Learned estimates of DFT results (not first-principles results).

When AlPt5Zr2 in #55 is calculated with ML-DFT (r2SCAN), the lightness in the CIE L*a*b* color space is 77.8. We ran ML-hybrid DFT (HSE06) on TaNbS4 in Pmma and found that its estimated SOC-corrected band gap is 0.06 eV. We ran ML-DFT (r2SCAN) on AlCrGaTi in #8 and found that its calculated density is 5.37 g/cc. We ran ML-DFT (r2SCAN) on Ag4BaBe3HfNi5 in #51 and found that its calculated density is 8.43 g/cc.